Machine-learning estimates, not calculations

Calculations on a tellurium–silicon defect pair (Te(O)–Si(Al)) in theta-alumina with ML-estimated HSE06 (remark: shallow levels aren't counted) yield a transition level below conduction band (+1/-1) of 0.76 eV.